All values below are estimates from a machine-learned model of what the named method would give, not calculations or measurements. Some random noise has been added.

Entry for one Cl atom in an interstitial position directly beside S at an interstitial site in monoclinic ZrO2: surrogate HSE06 pairing energy (isolated neutral defects minus neutral pair, positive if bound) = 1.6 eV.
Modelling an extra Zr atom on the monolayer as a nearest neighbour of an added Fe atom on top of the layer in monolayer MoTe2 with surrogate HSE06, one finds that the pair binding energy (energy of the isolated neutral defects minus that of the neutral pair) is 1.7 eV.
System: the P_N substitutional defect and the Nb-on-Si substitution in adjacent positions in the Si3N4 lattice; functional: surrogate HSE06; pair binding strength (energy by which the neutral pair lies below its separate neutral constituents): 0.4 eV.
The surrogate HSE06 result for the pair binding energy of a single Bi atom replacing O and substitutional As on the O site in adjacent positions in the quartz-type GeO2 lattice (remark: all defects neutral) is 0.60 eV.
The pair binding energy for a complex of interstitial Ni and Cu at a site normally held by Ge at nearest-neighbour separation in GeO2 (P42/mnm) (remark: all defects neutral), according to surrogate HSE06, is 4.2 eV.
As for Te occupying one O site as a nearest neighbour of a single Ta atom replacing Ge in rutile GeO2, the complex binding energy (sum of the two neutral formation energies minus that of the neutral pair) with surrogate HSE06 comes out at about -1.8 eV.
Surrogate HSE06 puts the binding energy (cost of moving the two defects far apart, all species neutral) for the nearest-neighbour pair of one Mo atom in place of a host Al atom and the C interstitial in AlAs at about 2.9 eV.
Our surrogate HSE06 estimate of the binding energy (energy released when two neutral defects form a neutral pair) for the H_O substitutional defect next to the Mn_Ga substitutional defect in crystalline InGaZnO4, with Ga and Zn ordered in rows is about -0.65 eV.
Surrogate HSE06 puts the pair dissociation energy (energy needed to split the neutral pair into isolated neutral defects) for a defect pair in zinc-blende GaSb with an extra Ni atom between lattice sites next to Se occupying one Sb site at 0.0 eV.
Q: What is the surrogate HSE06 binding energy (separated minus paired, all defects neutral) for one Ca atom in place of a host Ti atom immediately neighbouring one N atom in place of a host O atom in anatase TiO2? A: -0.79 eV.
For the binding energy (drop in energy from two distant neutral defects to one neutral pair) for the C_Si substitutional defect directly beside Ca on the N sublattice in orthorhombic Si2N2O, the surrogate HSE06 value is 2.67 eV.
Q: What is the surrogate HSE06 pair dissociation energy (energy needed to split the neutral pair into isolated neutral defects) for a pair of adjacent defects in wurtzite GaN comprising Zr at a site normally held by Ga and Ni on the Ga sublattice? A: about 1.1 eV.
Using surrogate HSE06, we find that the defect-pair binding energy for the 1NN complex of Te substituting for O with the O interstitial in hexagonal La2O3 (remark: all defects neutral) is about -0.5 eV.
Density functional theory with surrogate HSE06 puts the neutral complex binding energy for Mo substituting for N with an extra Cl atom between lattice sites as its nearest neighbour in orthorhombic Si2N2O at 2.5 eV.
Surrogate HSE06 puts the pair binding energy (neutral charge states, negative if unbound) for litharge-type SnO containing interstitial Zn and one Br atom in place of a host O atom as nearest neighbours at 0.1 eV.
Note that the surrogate HSE06 neutral-pair binding energy (positive when the pair is more stable than its separate neutral parts) for the nearest-neighbour configuration of a single Sc atom replacing Al and a single Ni interstitial in LaAlO3 is 0.73 eV.
Result for the Cd_Ga substitutional defect as a nearest neighbour of W occupying one Ga site in Ga2O3 (C2/m), surrogate HSE06 level, pair binding energy (energy of the isolated neutral defects minus that of the neutral pair): 2.3 eV.
